Rough figures, taken from calculations and perturbed at random

[approximate HSE06] C (Fd-3m), S atom occupying a C site beside S on the C site: transition level above valence band (0/-1) = 4.36 eV
[approximate HSE06] monoclinic HfO2, C_O-H_i complex (remark: C_O–H_i(+7) may not be converged; the host may rearrange around C_O(+6); C_O(+6) may not be converged): binding energy of the complex formed via C_O(+6) + H_i(+1) → C_O–H_i(+7) = -1.62 eV
[approximate HSE06] HfZrO4 (Pc), substitutional F on the O sublattice beside Al on the Zr site, an ordered alloy: binding energy with pair and constituents neutral = 4.94 eV
[approximate HSE06] monoclinic ZrO2 (P21/c), Al on the Zr site next to a N_O substitution (remark: Al_Zr–N_O(+4) has rearranged away from the named sites): fixed-charge binding energy for Al_Zr(0) + N_O(+4) → Al_Zr–N_O(+4) = 2.83 eV
[approximate HSE06] 4H-SiC (P63mc), Al occupying one Si site as a nearest neighbour of the Be-on-Si substitution: binding energy, neutral complex from neutral partners = 0.69 eV
[approximate HSE06] wurtzite AlN, first-neighbour pair formed by C substituting for N and the B-on-Al substitution: E(+2/0) − E_VBM = 1.27 eV
[approximate HSE06] rhombohedral LaAlO3, nitrogen at an oxygen site beside nitrogen at an oxygen site: energy of the +2/+1 transition above the valence band top = 2.64 eV
[approximate r2SCAN] ZrN (Fm-3m), silicon migration by the vacancy mechanism, rock-salt, on Zr's site, paired with a vacancy of Zr (remark: The lowest form has the vacancy as far from the guest as the definition allows, so they may repel, and be kept together only by the definition): migration barrier (in all three dimensions) = 2.83 eV